Formula; Functional; Remark; Result
interface of InxGa1−xSb (x = 0.1875) with InxGa1−xSb (x = 0.375), pseudomorphic on InP(001); ML-HSE06+SOC; this method failed a lab check; valence band offset Ev(In0.1875Ga0.8125Sb) − Ev(In0.375Ga0.625Sb) -0.06 eV
In0.0625Ga0.9375As0.625Sb0.375/GaAs0.9375P0.0625 on GaAs(001); ML-HSE06+SOC; this method failed a lab check; valence band offset Ev(In0.0625Ga0.9375As0.625Sb0.375) − Ev(GaAs0.9375P0.0625) 0.61 eV
interface of GaAs1−xPx (x = 0.1875) with In0.0625Ga0.9375As0.0625P0.9375, pseudomorphic on Ge(110); ML-HSE06+SOC; this method failed a lab check; valence band offset Ev(GaAs0.8125P0.1875) − Ev(In0.0625Ga0.9375As0.0625P0.9375) 0.25 eV
interface of AlxGa1−xAs (x = 0.125) with Ge, pseudomorphic on GaAs(001); ML-HSE06+SOC; this method failed a lab check; valence band offset Ev(Al0.125Ga0.875As) − Ev(Ge) -0.65 eV
Ge/Al0.625Ga0.375As0.1875Sb0.8125 on InP(001); ML-HSE06+SOC; this method failed a lab check; valence band offset Ev(Ge) − Ev(Al0.625Ga0.375As0.1875Sb0.8125) 0.28 eV
interface of Ge with GaAs1−xPx (x = 0.1875), pseudomorphic on Si0.75Ge0.25(001); ML-HSE06+SOC; this method failed a lab check; valence band offset Ev(Ge) − Ev(GaAs0.8125P0.1875) 0.68 eV
interface of AlAs with In0.5Al0.5As0.6875P0.3125, pseudomorphic on GaAs(110); ML-HSE06+SOC; this method failed a lab check; valence band offset Ev(AlAs) − Ev(In0.5Al0.5As0.6875P0.3125) -0.32 eV
interface of CdSe1−xTex (x = 0.8125) with HgxCd1−xTe (x = 0.25), pseudomorphic on CdTe(110); ML-HSE06+SOC; this method failed a lab check; valence band offset Ev(CdSe0.1875Te0.8125) − Ev(Hg0.25Cd0.75Te) -0.20 eV
interface of AlxGa1−xAs (x = 0.5) with InxAl1−xAs (x = 0.125), pseudomorphic on GaAs(001); ML-HSE06+SOC; this method failed a lab check; valence band offset Ev(Al0.5Ga0.5As) − Ev(In0.125Al0.875As) 0.15 eV
GaAs0.3125Sb0.6875/In0.125Al0.8125Ga0.0625Sb on GaAs0.1875Sb0.8125(001); ML-HSE06+SOC; this method failed a lab check; valence band offset Ev(GaAs0.3125Sb0.6875) − Ev(In0.125Al0.8125Ga0.0625Sb) 0.11 eV
In0.25Al0.125Ga0.625N/ZnO on In0.125Ga0.875N(10−10); ML-HSE06+SOC; this method failed a lab check; valence band offset Ev(In0.25Al0.125Ga0.625N) − Ev(ZnO) 0.06 eV
interface of InAs with InAs0.1875P0.5Sb0.3125, pseudomorphic on GaSb(110); ML-HSE06+SOC; this method failed a lab check; valence band offset Ev(InAs) − Ev(InAs0.1875P0.5Sb0.3125) -0.15 eV